Surrogate-model predictions:

K3Ag3Ta2S8 (C2) by ML-r2SCAN+rVV10 → electron DOS effective mass 2.8 m_0
H8C5N2OF4 (C2/c) by ML-r2SCAN+rVV10 → electron DOS effective mass 6.2 m_0
KBa(BH4)3 (P2_12_12) by ML-r2SCAN → electron DOS effective mass 2.8 m_0
Ba2Y2O5 (P4/mmm) by ML-r2SCAN → electron DOS effective mass 0.62 m_0
FrAlTe2 (C2/c) by ML-r2SCAN+rVV10 → electron DOS effective mass 0.77 m_0
RbTlF3 (P-1) by ML-r2SCAN → electron DOS effective mass 1.50 m_0
PbBiMnO5 (P2_1/c) by ML-r2SCAN+U → electron DOS effective mass 2.49 m_0
TmCuO4Cl (P-1) by ML-r2SCAN → electron DOS effective mass 6.1 m_0
K4CoMo4O15 (P-1) by ML-r2SCAN+U → electron DOS effective mass 10.2 m_0
Ba2LaAlO5 (P2/c) by ML-r2SCAN → electron DOS effective mass 0.93 m_0
BaRbFeS3 (C2/m) by ML-r2SCAN+rVV10 → electron DOS effective mass 11.1 m_0
Tl4Mn3Cl10 (I4/mmm) by ML-r2SCAN+U+rVV10 → electron DOS effective mass 1.70 m_0